Predictions of a model fitted to DFT for known or invented materials.

ML-r2SCAN with HSE06 band edges run on SiGe(100) covered by Y5Sn3 (remark: this method failed a lab check) finished: electron barrier = 0.3 eV
ML-r2SCAN+rVV10 run on C14H12F2Ba4S2 (P-1) finished: mean electron mass = 2.2 electron masses
ML-r2SCAN+rVV10 run on R-3m Pt2Te3(0001) on P63/mmc V2AlC(0001) (remark: this method failed a lab check) finished: work of separation = 2.3 J/m²
ML-r2SCAN+rVV10 with HSE06 band edges run on MgAl2C2(0001) on BaAl2Te4(100) finished: valence offset (film less substrate) = 1.6 eV
ML-r2SCAN+rVV10 run on K2Sn3Te4 (Cc) (remark: without LO-TO splitting) finished: top optical phonon = 174 cm⁻¹
ML-DFT-PBEsol run on Cu9Re8Tc3Ag9Ru3 (Fm-3m) finished: bulk modulus = 205 GPa
ML-DFT-r2SCAN run on NaGdSiS4 (P21) finished: static permittivity = 11
ML-r2SCAN+rVV10 run on Li2In2SbAuSe5 (P-1), (010) surface finished: surface energy = 0.4 J/m²
ML-r2SCAN+rVV10 run on LaSn3(110) on Cu3Al(001) (remark: this method failed a lab check) finished: work of separation = 1.9 J/m²
ML-DFT-r2SCAN run on SmIrSe3 (Pnma) (remark: without LO-TO splitting) finished: top optical phonon = 242 cm⁻¹
ML-r2SCAN+rVV10 run on Pb2AsAt (R-3m), (01-15) surface finished: surface energy = 0.4 J/m²
ML-DFT-r2SCAN run on Hf3Mg13Ni3Bi3Sb9 (P1) finished: static permittivity = 28
ML-DFT-r2SCAN run on BaSrIn2 (Cmcm) finished: plasma frequency = 2.1 eV
ML-DFT-HSE06 run on V2SiSnTe6 (P-1) finished: estimated band gap = 0.5 eV
ML-r2SCAN+rVV10 run on K4H2S (I4_1/amd) finished: hole mass = 10 m_e
ML-DFT-r2SCAN run on Ti2Fe3Sb (P63/mmc) finished: shear modulus = 76 GPa